Estimated by a model fitted to DFT

Within ML-estimated HSE06, an O-for-Ge substitution complexed with a Li interstitial defect in zinc-blende Si0.5Ge0.5 (space group F-43m) (atomically ordered alloy) (remark: shallow levels aren't counted) is found to have a donor level (+/0) above E_v of 0.66 eV.

A La-for-Zr substitution complexed with a W-for-Zr substitution in monoclinic ZrO2 was studied in ML-predicted HSE06 (remark: shallow levels aren't counted), where its acceptor level (0/-) above E_v equals 3.74 eV.

A Li-for-Ga substitution complexed with a Co interstitial defect in wurtzite GaN was studied in ML-estimated HSE06 (remark: shallow levels aren't counted), where its double donor level (2+/+) above E_v equals 0.24 eV.

An As-for-O substitution complexed with a Ca-for-Hf substitution in monoclinic HfO2 was studied in estimated HSE06 (remark: shallow levels aren't counted), where its acceptor level (0/-) above E_v equals 2.74 eV.

Within ML-HSE06, a C-for-S substitution complexed with a Na interstitial defect in molybdenite (MoS2) (space group P63/mmc) (remark: shallow levels aren't counted) is found to have an acceptor level (0/-) above E_v of 0.71 eV.

Within ML-predicted HSE06, antisite N on the B sublattice complexed with a Si-for-B substitution in h-BN (remark: shallow levels aren't counted) is found to have an acceptor level (0/-) above E_v of 3.94 eV.

A Be-for-Zn substitution complexed with a Sc-for-Zn substitution in cubic ZnTe (space group F-43m) was studied in ML-HSE06 (remark: shallow levels aren't counted), where its transition level (+/-) above E_v equals 1.99 eV.

A Si-for-La substitution complexed with a Cl interstitial defect in rhombohedral LaAlO3 was studied in ML-predicted HSE06 (remark: shallow levels aren't counted), where its triple donor level (3+/2+) above E_v equals 0.39 eV.

Within ML-HSE06, Hf on Al's site next to P on Al's site in wurtzite AlN (space group P63mc) (remark: shallow levels aren't counted) is found to have a double acceptor level (-/2-) above E_v of 5.24 eV.

Within surrogate HSE06, Re on Ga's site next to Si on Ga's site in β-Ga2O3 (space group C2/m) (remark: shallow levels aren't counted) is found to have a transition level (4+/3+) above E_v of 1.22 eV.

Within estimated HSE06, a Re-for-Ga substitution complexed with a Si-for-Zn substitution in monoclinic InGaZnO4 (space group P2/m) (atomically ordered alloy) (remark: shallow levels aren't counted) is found to have a double donor level (2+/+) above E_v of 2.97 eV.

Within ML-HSE06, a Ga-for-Cu substitution complexed with a Na-for-Cu substitution in cuprite Cu2O (remark: shallow levels aren't counted) is found to have a donor level (+/0) above E_v of 1.33 eV.

Within surrogate HSE06, a P-for-Si substitution complexed with a S-for-O substitution in quartz (SiO2) (space group P3221) (remark: shallow levels aren't counted) is found to have a double donor level (2+/+) above E_v of 0.02 eV.

Within estimated HSE06, Ca on Sn's site next to Zn on Sn's site in rutile SnO2 (space group P42/mnm) (remark: shallow levels aren't counted) is found to have an acceptor level (0/-) above E_v of 1.05 eV.

Within ML-HSE06, a Ga monovacancy complexed with a Ni interstitial defect in zinc-blende GaAs (remark: shallow levels aren't counted) is found to have a triple acceptor level (2-/3-) above E_v of 1.2 eV.

Ca on Ti's site next to Y on Ti's site in rutile TiO2 (space group P42/mnm) was studied in ML-estimated HSE06 (remark: shallow levels aren't counted), where its acceptor level (0/-) above E_v equals 0.47 eV.

Ca on Sr's site next to O on Sr's site in tetragonal SrTiO3 (space group I4/mcm) was studied in ML-estimated HSE06 (remark: shallow levels aren't counted), where its double donor level (2+/+) above E_v equals 1.5 eV.

Within surrogate HSE06, As on C's site next to Ti on Si's site in 4H-SiC (space group P63mc) (remark: shallow levels aren't counted) is found to have a donor level (+/0) above E_v of 2.34 eV.

Within ML-estimated HSE06, a Be-for-Al substitution complexed with a Cl-for-O substitution in alpha-Al2O3 (remark: shallow levels aren't counted) is found to have a donor level (+/0) above E_v of 0.83 eV.

Within surrogate HSE06, a lattice vacancy complexed with a Fe interstitial defect in cubic diamond (C) (remark: shallow levels aren't counted) is found to have a double acceptor level (-/2-) above E_v of 4.71 eV.

Within ML-HSE06, an Ag-for-Si substitution complexed with a N monovacancy in β-Si3N4 (remark: shallow levels aren't counted) is found to have a transition level (3-/4-) above E_v of 5.06 eV.

Within ML-estimated HSE06, a Ba-for-Ce substitution complexed with a Zr-for-Ce substitution in ceria (CeO2) (remark: shallow levels aren't counted) is found to have a double acceptor level (-/2-) above E_v of 1.15 eV.

Within ML-predicted HSE06, a Sr-for-In substitution complexed with a Zn-for-In substitution in bixbyite In2O3 (remark: shallow levels aren't counted) is found to have a donor level (+/0) above E_v of 0.59 eV.

A Ta-for-Hf substitution complexed with a F interstitial defect in monoclinic ordered Hf0.5Zr0.5O2 (space group Pc) (atomically ordered alloy) was studied in ML-estimated HSE06 (remark: shallow levels aren't counted), where its donor level (+/0) above E_v equals 0.98 eV.